Machine-learning estimates, not calculations

With ML-estimated hybrid DFT (HSE06), we obtain for a W–Mg defect pair (W_Al–Mg_Al) in α-Al₂O₃ (space group R-3c, no. 167) (remark: shallow levels aren't counted) an E(-3/-2) - E_VBM of 7.76 eV. Calculations on a Ni–Si defect pair (Niᵢ–Si_O) in monoclinic HfO₂ with surrogate hybrid DFT (HSE06) (remark: shallow levels aren't counted) yield an E(+6/+8) - E_VBM of 1.3 eV.